Estimated by a model fitted to DFT

| compound | method | remark | interface separation energy [J/m²] |
|---|---|---|---|
| P4/mmm BaNb4O6(100) on R-3m PtCoO2(01-12) | surrogate r2SCAN+rVV10 | - | 3.09 |
| Hf3Si2(100) [P4/mbm]/K2PtS2(011) [Immm] interface | surrogate r2SCAN+rVV10 | this method failed a lab check: work of separation | 1.11 |
| copper(111) [Fm-3m]/Li2CeP2(0001) [P-3m1] interface | surrogate r2SCAN+rVV10 | this method failed a lab check: work of separation | 1.29 |
| P-3m1 CaMg2N2(0001) on P63mc GaN(0001)B | surrogate r2SCAN+rVV10 | - | 2.49 |
| Pd4Se(100) [P-421c]/iron platinum (001) [P4/mmm] interface | surrogate r2SCAN+rVV10 | - | 4.22 |
| iron monostannide (10-10) [P6/mmm]/Pd2B(010) [Pnnm] interface | surrogate r2SCAN+rVV10 | - | 2.65 |
| P63/mmc LiNbO2(0001) on R-3m B6P(0001) | surrogate r2SCAN+rVV10 | - | 0.87 |
| magnesium(0001) [P63/mmc]/scandium dodecaboride (100) [Fm-3m] interface | surrogate r2SCAN+rVV10 | - | 2.47 |